Crystal & Functional & Interface dipole barrier [eV] \\
\hline
spinel ZnCr2O4(110)/orthorhombic SrSnO3(001) & ML-r2SCAN+rVV10 & 0.89 \\
rhombohedral ZnGeO3(0001)/tetragonal CuAlS2(103) & ML-r2SCAN+rVV10 & -1.49 \\
hexagonal Tm(0001)/tetragonal Zr3GeO8(001) & ML-r2SCAN+rVV10 & -0.52 \\
Chevrel-phase Mo3Te4(11-20)/tetragonal Sr2TiO4(001) & ML-r2SCAN+rVV10 & 1.74 \\
cubic GaP(100)/tetragonal AgInSe2(101) & ML-r2SCAN+rVV10 & -0.06 \\
α-NdB3O6(10-1)/rhombohedral NaYS2(01-12) & ML-r2SCAN+rVV10 & 0.06 \\
hexagonal BaAgP(0001)/orthorhombic K2Se3(110) & ML-r2SCAN+rVV10 & -2.03 \\
monoclinic TiS3(001)/cubic MgTe2(110) & ML-r2SCAN+rVV10 & -0.02 \\
cubic SrTiO3(100)/proustite Ag3AsS3(11-20) & ML-r2SCAN+rVV10 & -0.68 \\
tetragonal Sr4As2O(001)/tetragonal TeO2(101) & ML-r2SCAN+rVV10 & -0.85 \\
cubic ScS(100)/cubic C(110) & ML-r2SCAN+rVV10 & -3.14 \\
Fd-3m MgSc2S4(100) on P42/mnm MgTa2O6(100) & ML-r2SCAN+rVV10 & 0.48 \\
Pnma NdRhO3(001) on Fm-3m KBr(110) & ML-r2SCAN+rVV10 & 1.48 \\
monoclinic HfTe3(001)/tetragonal CuInS2(110) & ML-r2SCAN+rVV10 & -0.36 \\
cubic RuAl(100)/monoclinic HfSe3(001), fit 2 & ML-r2SCAN+rVV10 & -0.36 \\
cubic SrN2O6(100)/rhombohedral RbDyS2(0001), fit 2 & ML-r2SCAN+rVV10 & 2.40 \\
trigonal MgCl2(0001)/monoclinic In6S7(100) & ML-r2SCAN+rVV10 & -0.21 \\
cubic GeTe(110)/perovskite YScO3(100) & ML-r2SCAN+rVV10 & 1.09 \\
cubic SrTe(100)/tetragonal Sr2TiO4(001) & ML-r2SCAN+rVV10 & 1.58 \\
tetragonal Ba4Sb2O(001)/columbite MgNb2O6(010) & ML-r2SCAN+rVV10 & -0.89 \\
P2/c InTaO4(110) on F-43m BN(110) & ML-r2SCAN+rVV10 & -1.45 \\
wurtzite-derived Mg2PN3(100)/4H-CdBr2(0001) & ML-r2SCAN+rVV10 & -0.17 \\
Pnnm FeP2(010) on Cmcm Gd3NbO7(010) & ML-r2SCAN+rVV10 & 0.87 \\
P-3m1 BaMg2P2(0001) on P42/mnm TiO2(110), fit 2 & ML-r2SCAN+rVV10 & -1.19 \\